Machine-learning estimates for known or invented materials (not simulated directly)

orthorhombic AlPtLi2 (Pmmm), (101) slab by ML-GGA-PBEsol → γ_surf 0.95 J m-2
monoclinic Y4C3 (C2/c), (100) slab by ML-r²SCAN → γ_surf 1.09 J m-2
tetragonal Li3BaGeP11 (I4/mcm), (100) slab by ML-r²SCAN → γ_surf 0.40 J m-2
orthorhombic ZrSrO3 (Pnma), (010) slab by ML-r²SCAN → γ_surf 1.25 J m-2
tetragonal Pt5Mn (P4/mmm), (110) slab by ML-LDA → γ_surf 2.20 J m-2
trigonal GdCa2O3 (P-3m1), (10-11) slab by ML-r²SCAN → γ_surf 0.90 J m-2
monoclinic NbInSr2O6 (P21/c), (11-1) slab by ML-r²SCAN → γ_surf 1.24 J m-2
orthorhombic LiTl3P2O7 (C2221), (001) slab by ML-r²SCAN → γ_surf 0.23 J m-2